Learned estimates of DFT results

non-crystalline Y0.54Ta0.46O1.96 was studied in ML-r2SCAN+rVV10 (remark: a learned potential made the glass), where its mass density (ρ) equals 6.81 g/cm^3.
amorphous Ga55La24In21 oxide was studied in ML-r2SCAN+rVV10 (remark: a learned potential made the glass), where its mass density (ρ) equals 5.84 g/cm^3.
Within ML-r2SCAN+rVV10, non-crystalline Si0.76Al0.18P0.06O1.94 (remark: a learned potential made the glass) is found to have a mass density (ρ) of 2.29 g/cm^3.
Within ML-r2SCAN+rVV10, non-crystalline La0.38Hf0.32Zr0.17Al0.13O1.745 (remark: a learned potential made the glass) is found to have a mass density (ρ) of 6.79 g/cm^3.
amorphous Ca48Co36Zr16 was studied in ML-DFT-r2SCAN (remark: a learned potential made the glass), where its mass density (ρ) equals 3.33 g/cm^3.
non-crystalline As33Ge34Te33 was studied in ML-r2SCAN+rVV10 (remark: a learned potential made the glass), where its mass density (ρ) equals 5.24 g/cm^3.
amorphous Si89Al11 oxynitride with 43% N was studied in ML-r2SCAN+rVV10 (remark: a learned potential made the glass), where its mass density (ρ) equals 2.73 g/cm^3.
non-crystalline Se68Si32 was studied in ML-r2SCAN+rVV10 (remark: a learned potential made the glass), where its mass density (ρ) equals 3.26 g/cm^3.
Within ML-DFT-r2SCAN, a-B12Fe74Ti14 (remark: a learned potential made the glass) is found to have a mass density (ρ) of 6.99 g/cm^3.
Within ML-DFT-r2SCAN, a-Al11Fe44Ni45 (remark: a learned potential made the glass) is found to have a mass density (ρ) of 7.68 g/cm^3.
amorphous Zn73Al15Mg12 oxide was studied in ML-r2SCAN+rVV10 (remark: a learned potential made the glass), where its mass density (ρ) equals 4.78 g/cm^3.
non-crystalline Ge0.62Mg0.3Ti0.08O1.7 was studied in ML-r2SCAN+rVV10 (remark: a learned potential made the glass), where its mass density (ρ) equals 4.04 g/cm^3.
Within ML-r2SCAN+rVV10, non-crystalline S25Se60Si15 (remark: a learned potential made the glass) is found to have a mass density (ρ) of 3.29 g/cm^3.
Within ML-DFT-r2SCAN, amorphous Fe54Nb25B14Ag7 (remark: a learned potential made the glass) is found to have a mass density (ρ) of 8.00 g/cm^3.
Within ML-r2SCAN+rVV10, amorphous Zn68Ag18W14 oxide (remark: a learned potential made the glass) is found to have a mass density (ρ) of 6.44 g/cm^3.
Within ML-DFT-r2SCAN, amorphous Zr63Y13W24 (remark: a learned potential made the glass) is found to have a mass density (ρ) of 8.36 g/cm^3.